Ti<sub>5</sub>Ga<sub>2</sub>N<sub>3</sub> [R-3m, rhombohedral] | ML-r2SCAN | energy of the lowest-lying plasmon: 15.0 eV
RbP4O6I [P6/mmm] | ML-HSE06 | estimated SOC-corrected band gap: 4.13 eV
CrCd<sub>3</sub>P<sub>4</sub> [Pca2<sub>1</sub>, orthorhombic] | ML-r2SCAN+rVV10 | energy of the lowest non-ferromagnetic order relative to the ferromagnetic state: -30 meV per magnetic atom
ZrNiRuZn [Pmmm, orthorhombic] | ML-r2SCAN | interband contribution to ε<sub>2</sub> at 3 eV: 20.8
TbTaO4 (terbium tantalum oxide) [C2/c, #15] | ML-r2SCAN + spin-orbit coupling | VB spin-splitting coefficient α: 0.0000 eV Å
Sr<sub>4</sub>AsS<sub>2</sub>Br [I4/mmm, tetragonal] | ML-r2SCAN+rVV10 | valence-band hole effective mass within the ab plane: 0.51 m0
ZrIrGe [Pnma, orthorhombic] | ML-r2SCAN | Pugh ratio (K/G): 2.06
Cr<sub>2</sub>NiTiO<sub>6</sub> [R3, rhombohedral] | ML-r2SCAN+U | energy separation to the next valence band of the same spin: 0.006 eV
Sc4SiRb2Sb [P-6m2] | ML-r2SCAN | C11: 67 GPa
Mg3MnTe4 [Pmn21] | ML-r2SCAN+rVV10 and HSE06 | largest shear piezoelectric modulus d: 10.4 pC/N
C<sub>4</sub>H<sub>4</sub>AgF<sub>4</sub>Mn<sub>2</sub>FeO [Cmce, orthorhombic] | ML-r2SCAN and r2SCAN+rVV10 | high-frequency polarizability α<sub>∞</sub>: 18.2 Å³ per formula unit
Ca<sub>2</sub>YZn [P4mm, tetragonal] | ML-r2SCAN | L*: 82.1
Sc3V2Ge3Pd4 [I4/mmm] | ML-r2SCAN | reflectivity at 650 nm: 51.3 %
MnCo<sub>2</sub>Al<sub>8</sub> [Cmmm, orthorhombic] | ML-r2SCAN | density ρ: 4.15 g cm⁻³
HfCu<sub>6</sub>Ge<sub>2</sub> [P4/mmm, tetragonal] | ML-r2SCAN | Pugh ratio (K/G): 3.30
Ca<sub>10</sub>In<sub>3</sub>Sb<sub>3</sub>Te<sub>2</sub>Se<sub>17</sub> [Cmc2<sub>1</sub>, orthorhombic] | ML-r2SCAN+rVV10 shifted to the HSE06 gap | optical birefringence at 589 nm: 0.59
PbSO<sub>3</sub> [Pnma, orthorhombic] | ML-r2SCAN shifted to the HSE06 gap | RI at 589 nm (along c): 2.09
KZnGeSi<sub>2</sub> [P-1, triclinic] | ML-DD-r2SCANH with spin-orbit coupling | DD-r2SCANH minimum direct gap minus fundamental gap: 0.145 eV
CuSi<sub>2</sub>O<sub>5</sub> [Pnnm, orthorhombic] | ML-r2SCAN | magnetization: 0.003 T
Pt3SrZn4 [Pmmm] | ML-r2SCAN | L*: 81.7
Sc2WO [Pmmn] | ML-r2SCAN | interband ε<sub>2</sub> averaged over 800–2500 nm: 21.0
TlPb3F7 [C2/m] | ML-r2SCAN shifted to the HSE06 gap | estimated onset–gap separation (E<sub>onset</sub> − E<sub>gap</sub>): 0.182 eV
Y<sub>2</sub>MgZn<sub>2</sub> [Cmmm, orthorhombic] | ML-r2SCAN | reflectivity at 650 nm: 55.1 %
TiNbZn [I-4m2, tetragonal] | ML-r2SCAN | smallest eigenvalue of the unscreened plasma frequency tensor: 2.76 eV
HfIr<sub>3</sub>C<sub>3</sub> [Cmcm, orthorhombic] | ML-r2SCAN | real part of the relative permittivity at 633 nm: 8.0
SrCuAgO<sub>4</sub> [C2/c, monoclinic] | ML-HSE06 | cell volume per atom: 14.4 Å^3/atom
SrPdSn<sub>6</sub> [Amm2, orthorhombic] | ML-r2SCAN | interband contribution to ε<sub>2</sub> at 3 eV: 12.0
FeSi<sub>2</sub>TaS<sub>6</sub> [C2/m, monoclinic] | ML-r2SCAN+rVV10 | maximum magnetic moment on an individual atom: 2.97 Bohr magnetons
Pt<sub>2</sub>Rh<sub>5</sub>SnSi<sub>2</sub> [P4/mbm, tetragonal] | ML-r2SCAN | interband contribution to ε<sub>2</sub> at 3 eV: 12.1
Sn2ZnAl8 [C2/m] | ML-r2SCAN | L*: 94.9
CoI<sub>3</sub> [R-3, rhombohedral], at 300 K | ML-r2SCAN+U+rVV10 | coherence contribution to lattice thermal conductivity in percent: 2.9
CsHC<sub>4</sub>O<sub>4</sub>Cl<sub>2</sub> [P1, triclinic] | ML-r2SCAN shifted to the HSE06 gap | estimated onset–gap separation (E<sub>onset</sub> − E<sub>gap</sub>): 0.075 eV